In place of calculations or measurements, all entries below give a machine-learned model's estimate of what the named method would yield. Some random noise has been added.

The entry for GeO2 (P42/mnm) containing one Na atom in an interstitial position and B substituting for Ge as nearest neighbours records the estimated HSE06 pair binding strength (energy by which the neutral pair lies below its separate neutral constituents) as about 5.3 eV.
Estimated r2SCAN+rVV10 relaxed film-substrate work of separation for the Be(0001)/aluminium diboride-type YB2(10-11) junction incorporating Ti at an areal density of 12.7 nm^-2 (remark: this method has passed no lab check, and failed one on pairs that react): about 4.0 J/m2.
Within the estimated HSE06 approximation, the trap binding energy (last interstitial only, all species neutral, positive if trapped) for the complex formed when interstitial Cl joins a vacancy with two Ga on neighbouring lattice sites in germanium takes the value 3.7 eV.
The estimated r2SCAN number for the relaxed work of separation (cost per unit area of detaching the film, with the impurity on the more favourable face) of the Ag(111)-on-TaN-ended ε-Fe2N-type Ta2N(11-21) interface carrying an amount of O equivalent to 0.93 ML (remark: not checked against measurements) is 0.43 J/m².
The estimated r2SCAN result for the film-substrate work of separation (including relaxation, with the impurity remaining on the surface where it is more stable) of Pd(001) in contact with wolframite-type InTaO4(-111) across an interface containing 9.8 atoms of Al per square nanometre (remark: not checked against measurements) is 1.7 J/m².
The short answer is that the estimated HSE06 pair binding energy (energy of the isolated neutral defects minus that of the neutral pair) for a single As atom replacing S immediately neighbouring an extra Mo atom on the monolayer in monolayer MoS2 is about 2.3 eV.
For reference, the estimated r2SCAN dopant segregation energy (positive if the dopant prefers the semiconductor interior to every interface site) for interstitial Ta at the buried interface of amorphous La0.9Ga0.1O1.5-covered SiGe(001) (remark: an idealized interface; a learned potential made the glass) is -3.72 eV.
For the defect-pair binding energy (all species neutral, positive for attraction) of Si substituting for O adjacent to one Co atom in an interstitial position in quartz-type GeO2, estimated HSE06 yields about 4.2 eV.
The estimated HSE06 data give the binding energy (neutral pair relative to its separate neutral parts, positive if bound) for a pair of adjacent defects in hafnon, HfSiO4 comprising substitutional Al on the Si site and interstitial O as about 1.5 eV.
In this work, the segregation energy per dopant atom for a single In atom replacing Si placed at the C49-TiSi2 (C49)-on-SiGe(001) interface (remark: an idealized interface) at the estimated r2SCAN level is -0.8 eV.
Evaluating the neutral-pair binding energy (positive when the pair is more stable than its separate neutral parts) for one Re atom in place of a host Zr atom and an interstitial Al atom on neighbouring sites in ZrSiO4 (I41/amd) with estimated HSE06 gives about 4.97 eV.
If you need the dopant segregation energy (best interface site relative to the semiconductor interior, negative if the interface is preferred) for Se on the Si sublattice located at the Si(111)/La boundary (remark: an idealized interface), estimated r2SCAN gives -1.3 eV.
What does estimated r2SCAN give for the relaxed interfacial work of separation of the interface between Bi(0001) and HfSi2(111) (C49 structure) containing 1.2e15 H atoms per square centimetre (remark: not checked against measurements)? 0.0 J/m².
The estimated HSE06 prediction for the total binding energy (fully separated minus clustered, neutral charge states throughout) of the vacancy-centred P2Bi2V cluster in germanium is 6.56 eV.
For the dopant segregation energy (positive if the dopant prefers the semiconductor interior to every interface site) of a substitutional Ga atom placed at the Rh-on-Ge(110) interface (remark: an idealized interface), estimated r2SCAN yields -0.2 eV.
With exchange and correlation described by estimated r2SCAN+rVV10, the relaxed film-substrate work of separation for a layer of Au(111) on a substrate of Si-ended La2SiO5(010) (X1 oxyorthosilicate structure) with H at 0.82 monolayer coverage sandwiched between them (remark: this method failed a lab check: a work of adhesion's change between two substrates) is about 0.3 J/m².
If you need the work of separation for a layer of TiN(001) on a substrate of HfO2(111) (baddeleyite structure) with C at a coverage of 0.29 ML sandwiched between them (remark: not checked against measurements), estimated r2SCAN gives 0.6 J/m2.
